{"formula": "K2SrYbSb2", "sg": "P-4m2", "xc": "ML-r2SCAN+rVV10", "electron mass (along c) [m_e]": 0.67}
{"formula": "Pd2W2Ti2C3", "sg": "P-3m1", "xc": "ML-r2SCAN meta-GGA", "cohesive energy [eV/atom]": 6.75}
{"formula": "Mg2OS", "sg": "R3m", "xc": "ML-r2SCAN+rVV10 and r2SCAN", "hole Frohlich coupling": 2.74}
{"formula": "AuMnPd4", "sg": "P4/mmm", "xc": "ML-r2SCAN meta-GGA", "spin polarisation of current [%]": 23}
{"formula": "BiFe17Sc5As12", "sg": "P6mm", "xc": "ML-r2SCAN meta-GGA", "remark": "probably metallic, and in good metals electrons carry most of the heat", "minimum lattice thermal conductivity [W/(m K)]": 0.97}
{"formula": "(110)-oriented BeMg4Se5 surface", "sg": "I-4", "case": "from the bulk band edges", "xc": "ML-r2SCAN+rVV10", "electron affinity [eV]": 3.11}
{"formula": "Mo2GaRbO8", "sg": "P-1", "xc": "ML-r2SCAN shifted to the HSE06 gap", "refractive index at 589 nm (along c)": 1.91}
{"formula": "ReLaSr2O6", "sg": "Fm-3m", "xc": "ML-r2SCAN meta-GGA", "mean interband ε2 from 800 to 2500 nm": 0.6}